Machine-learning estimates, not calculations

| crystal | space group | case | functional | remark | result |
|---|---|---|---|---|---|
| monoclinic HfO2 | - | nearest-neighbor pair of P in place of one O atom and a Mg atom occupying a Hf site | ML-estimated HSE06 | shallow levels aren't counted | +1/-1 charge-state transition energy above the VBM 3.2 eV |
| α-Al2O3 | - | complex of a Cl atom occupying an O site and Nb in place of one Al atom | estimated HSE06 | shallow levels aren't counted | thermodynamic charge transition level (0/-1) from the valence band 7.03 eV |
| wurtzite GaN | - | nearest-neighbour configuration of a single Ga interstitial and a single Ga interstitial | surrogate HSE06 | shallow levels aren't counted | +4/+2 level, VBM-referenced 1.23 eV |
| C | Fd-3m | substitutional As atom adjacent to a substitutional vanadium atom | ML-estimated HSE06 hybrid DFT | shallow levels aren't counted | (+/0) defect level above the top of the valence band 2.29 eV |
| monoclinic ZrO2 | - | Hf occupying one Zr site directly beside a single C atom replacing Zr | ML-HSE06 | shallow levels aren't counted | location of ε(-2/-4) above the valence band edge 4.77 eV |
| 4H-SiC | - | substitutional B on the C sublattice next to an extra, interstitial Co atom | estimated HSE06 | shallow levels aren't counted | ε(+2/+1) − E_V 0.28 eV |
| alpha-quartz SiO2 | P3221 | nearest-neighbor pair of Cd substituting for Si and B replacing a Si atom | ML-estimated HSE06 | shallow levels aren't counted | E(0/-1) − E_VBM 1.89 eV |
| HfZrO4 | Pc | Fe at a site normally held by Zr and the Na-on-Hf substitution side by side, an ordered alloy | estimated HSE06 | shallow levels aren't counted | +1/0 level relative to the VBM 0.75 eV |